Task: estimate the ML-r2SCAN+rVV10 result for single-layer MoSSe (Se side down) contacted by Y(10-10).
Answer: unrelaxed work of adhesion 1.78 J m⁻²

Q: What does ML-r2SCAN+rVV10 give for single-layer SnO contacted by Au(100)?
A: The unrelaxed work of adhesion is 1.31 J m⁻².

Task: estimate the ML-r2SCAN+rVV10 result for single-layer α-In2Se3 (octahedral In down) contacted by Sb(0001).
Answer: unrelaxed work of adhesion 0.29 J m⁻²

Task: estimate the ML-r2SCAN+rVV10 result for monolayer ZrNCl on Ni(111).
Answer: unrelaxed work of adhesion 0.39 J m⁻²